Estimates, from a fitted model

# ML-estimated α_L [10⁻⁶ K⁻¹]; ML-estimated room-temperature thermal conductivity [W/(m K)]; ML-estimated volume per atom [Å³]; ML-estimated Debye temperature Θ_D [K]; ML-estimated polycrystalline Young's modulus [gigapascals]
Ta3Si2N7S: 5.3 7.2 12.23 470 256
Cu3F2O6Se2: 16 1.87 12.84 310 69
Na0.99Be0.36Ni0.64O2: 14 4.00 10.02 520 133
NI: 43 2.59 27.8 120 16.3
NaLu(MoO4)2: 12 2.81 12.98 330 84